# Predictions of a model fitted to DFT for known or invented materials

With ML-r²SCAN+rVV10, we obtain for the Pt(001)/RuO2(101) interface (remark: this method failed a lab check) a separation work of 2.31 J/m2.
With ML-r²SCAN+rVV10, we obtain for the NiAl(110)/CaZrO3(001) interface (remark: this method failed a lab check) a separation work of 1.38 J/m2.
With ML-r²SCAN+rVV10, we obtain for Tl(0001) on O-ended PtCoO2(01−11) (delafossite structure) (remark: this method failed a lab check) a separation work of 1.58 J/m2.
With ML-r²SCAN+rVV10, we obtain for the Sb(0001)/B-terminated HfB2(0001) interface (remark: this method failed a lab check) a separation work of 1.44 J/m2.
Calculations on CoAl(110) on MgF2(101) (rutile structure) with ML-r²SCAN+rVV10 (remark: this method failed a lab check) yield a separation work of 0.52 J/m2.
With ML-r²SCAN+rVV10, we obtain for the Ag(111)/La-terminated La2SiO5(010) interface (remark: this method failed a lab check) a separation work of 0.69 J/m2.
With ML-r²SCAN+rVV10, we obtain for the Ag(111)/Ca-terminated CaZrO3(010) interface (remark: this method failed a lab check) a separation work of 0.78 J/m2.
With ML-r²SCAN+rVV10, we obtain for the RuAl(110)/Nb-terminated Nb2AlC(0001) interface (remark: this method failed a lab check) a separation work of 5.19 J/m2.
Calculations on the Na(110)/WSi-terminated W5Si3(110) interface with ML-r²SCAN+rVV10 (remark: this method failed a lab check) yield a separation work of 1.52 J/m2.
Calculations on the Ta(110)/TiC(110) interface with ML-r²SCAN+rVV10 (remark: this method failed a lab check) yield a separation work of 5.56 J/m2.
Calculations on the Re(0001)/LiCl(110) interface with ML-r²SCAN+rVV10 (remark: this method failed a lab check) yield a separation work of 0.65 J/m2.
Calculations on the Sb(0001)/Ti-terminated Ti2GaC(0001) interface with ML-r²SCAN+rVV10 (remark: this method failed a lab check) yield a separation work of 2.19 J/m2.
With ML-r²SCAN+rVV10, we obtain for the Cu3Au(111)/RuO2(110) interface (remark: this method failed a lab check) a separation work of 1.78 J/m2.
Calculations on the Ni(111)/BaO-terminated BaSnO3(001) interface with ML-r²SCAN+rVV10 (remark: this method failed a lab check) yield a separation work of 0.88 J/m2.
Calculations on Ba(110) on ZrO2-ended BaZrO3(001) (cubic perovskite structure) with ML-r²SCAN+rVV10 (remark: this method failed a lab check) yield a separation work of 1.31 J/m2.
With ML-r²SCAN+rVV10, we obtain for Pd(111) on PtSi(210) (MnP structure) (remark: this method failed a lab check) a separation work of 3.50 J/m2.
Calculations on the Mo(110)/W2B(101) interface with ML-r²SCAN+rVV10 (remark: this method failed a lab check) yield a separation work of 5.43 J/m2.
Calculations on the TiAl(101)/diamond-structured C(110) interface with ML-r²SCAN+rVV10 (remark: this method failed a lab check) yield a separation work of 5.09 J/m2.
With ML-r²SCAN+rVV10, we obtain for the Ti(0001)/V2C(111) interface (remark: this method failed a lab check) a separation work of 4.67 J/m2.
With ML-r²SCAN+rVV10, we obtain for the Sb(0001)/BeO(11−20) interface (remark: this method failed a lab check) a separation work of 0.24 J/m2.
With ML-r²SCAN+rVV10, we obtain for the Mg(0001)/Ni2Si(210) interface (remark: this method failed a lab check) a separation work of 2.41 J/m2.
With ML-r²SCAN+rVV10, we obtain for the TiN(001)/Mo-terminated Mo3Si(001) interface (remark: this method failed a lab check) a separation work of 2.33 J/m2.
Calculations on the Au(001)/Y2SiO5(001) interface with ML-r²SCAN+rVV10 (remark: this method failed a lab check) yield a separation work of 0.83 J/m2.
Calculations on the RuAl(110)/MoN(10−10) interface with ML-r²SCAN+rVV10 (remark: this method failed a lab check) yield a separation work of 3.23 J/m2.